Task: estimate the ML-HSE06 hybrid DFT result for the (012) facet of orthorhombic HoTaO4 (Pnma) (from the bulk band edges) (remark: 4f levels left out).
Answer: VBM depth below vacuum 8.24 eV

Task: estimate the ML-r2SCAN+rVV10 result for the (121) facet of monoclinic Sn5Ge4As3O9F15 (P21/c) (from the bulk band edges).
Answer: VBM depth below vacuum 6.94 eV

Task: estimate the ML-r2SCAN+rVV10 result for the (010) facet of orthorhombic K2MnSe2 (Ibam) (from the bulk band edges).
Answer: VBM depth below vacuum 3.61 eV

Q: What does ML-HSE06 hybrid DFT give for the (10-12) facet of trigonal Ba24HgHf5O36 (P-3) (from the bulk band edges)?
A: The VBM depth below vacuum is 3.82 eV.

Task: estimate the ML-HSE06 hybrid DFT result for the (011) surface of Ga2Ti2O7 (P21/c) (from the bulk band edges).
Answer: VBM depth below vacuum 8.56 eV

Task: estimate the ML-r2SCAN+rVV10 result for the (101) facet of orthorhombic PbVO3Cl (Pnma) (from the bulk band edges).
Answer: VBM depth below vacuum 7.57 eV

Q: What does ML-r2SCAN+U give for the (001) facet of monoclinic Fe(ScF4)F (C2/c) (from the bulk band edges)?
A: The VBM depth below vacuum is 6.27 eV.

Q: What does ML-HSE06 hybrid DFT give for the (40-1) facet of monoclinic Ba8Nb15AsO48 (Cm) (from the bulk band edges)?
A: The VBM depth below vacuum is 7.61 eV.